A fitted model's guesses for known or invented materials (not simulated directly).

With ML-r2SCAN meta-GGA, we obtain for ZnS (110) with a ScIn<sub>3</sub> overlayer an interface energy of -0.16 J/m².

With ML-r2SCAN meta-GGA, we obtain for CdSe (0001) with a ScAg overlayer an interface energy of -1.38 J/m².

Calculations on ZnS (110) with a Sb overlayer with ML-r2SCAN meta-GGA yield an interface energy of 0.73 J/m².

Calculations on Si (111) with an Au<sub>3</sub>Cu overlayer, with interfacial Se with ML-r2SCAN meta-GGA yield an interface energy of 0.36 J/m².

Calculations on O-terminated diamond (110) with an ErPt<sub>2</sub> overlayer with ML-r2SCAN meta-GGA yield an interface energy of -0.14 J/m².

Calculations on GaN (10-10) with a CuTe overlayer with ML-r2SCAN meta-GGA yield an interface energy of 1.57 J/m².

Calculations on 4H-SiC (0001) with a Ca overlayer with ML-r2SCAN meta-GGA yield an interface energy of 1.09 J/m².

Calculations on Ho on InGaAs2(110) with ML-r2SCAN meta-GGA yield an interface energy of -3.57 J/m².

Calculations on BP (001) with a HfB<sub>2</sub> overlayer with ML-r2SCAN meta-GGA yield an interface energy of 2.48 J/m².

With ML-r2SCAN meta-GGA, we obtain for LaCu2 on 6H-SiC(000-1) an interface energy of 1.26 J/m².

Calculations on LaPd3 on Cd2SeTe(001) with ML-r2SCAN meta-GGA yield an interface energy of -0.23 J/m².

With ML-r2SCAN meta-GGA, we obtain for AlN (0001) with a Lu<sub>5</sub>Si<sub>3</sub> overlayer an interface energy of 1.62 J/m².

With ML-r2SCAN meta-GGA, we obtain for RhO2 on In2AsP(110) an interface energy of -3.15 J/m².

Calculations on AlN (10-10) with an Yb overlayer with ML-r2SCAN meta-GGA yield an interface energy of 1.29 J/m².

With ML-r2SCAN meta-GGA, we obtain for CdTe (110) with a MoAl<sub>5</sub> overlayer an interface energy of 1.14 J/m².

With ML-r2SCAN meta-GGA, we obtain for BP (110) with a ScGa overlayer an interface energy of 0.27 J/m².